Estimates only: a machine-learned model predicted what each named method would give, and no value below is a calculation or measurement. Some random noise has been added.

The impurity-modified work of separation obtained with ML-predicted r2SCAN for the Ru(0001)/LaAlO3(10-14) (rhombohedral perovskite structure) stack with an amount of S equivalent to 0.60 ML between the layers (remark: not checked against measurements) is about 0.20 J/m2.
In ML-predicted r2SCAN, the relaxed interfacial work of separation associated with the Ca(001)/aluminium diboride-type ScB2(10-11) junction incorporating 2.4 C atoms per square nanometre (remark: not checked against measurements) is 2.3 J/m2.
The defect-defect binding energy obtained with ML-predicted HSE06 for the Na_i defect in the first coordination shell of interstitial C in Si (Fd-3m) (remark: all defects neutral) is 1.3 eV.
If you need the relaxed work of separation for Sb(0001)/C54-type TiSi2(111) with Cr at 8.9 atoms per nm² between film and substrate (remark: this method has passed no lab check, and failed one on pairs that react), ML-predicted r2SCAN+rVV10 gives about 2.1 J/m2.
If ML-predicted HSE06 is used for a complex of one vacancy and two Be and two Se on adjoining lattice sites in germanium, the resulting total complex binding energy (summed formation energies of the neutral constituents minus that of the neutral cluster) is 5.95 eV.
For the Mo(110)/berlinite-type AlPO4(10-12) boundary decorated with 1.3e15 atoms/cm² of Cl (remark: this method failed a lab check: a work of adhesion's change between two substrates), the relaxed interfacial work of separation at the ML-predicted r2SCAN+rVV10 level of theory is about 0.8 J/m².
Method: ML-predicted r2SCAN; property: segregation energy; structure: a single Mo interstitial at the Ge(001) face beneath a layer of Cd (hcp) (remark: an idealized interface); value: -1.6 eV.
Note that the ML-predicted r2SCAN relaxed work of separation for Ag(001) bonded to Ti-ended Ti2SC(0001) (211 MAX structure) with B impurities at 6.9e14 cm⁻² in between (remark: not checked against measurements) is 2.3 J/m2.
